Surrogate-model predictions

monoclinic HfO2, Ti at a site normally held by Hf with the B_Hf substitutional defect as its nearest neighbour
functional: ML-HSE06
binding energy (positive if they attract) (B_Hf(+2) + Ti_Hf(0) → B_Hf–Ti_Hf(+2)): 0.44 eV

α-Al2O3 (space group R-3c), As_Al-Si_Al pair
functional: ML-estimated HSE06
neutral-state association energy: 2.17 eV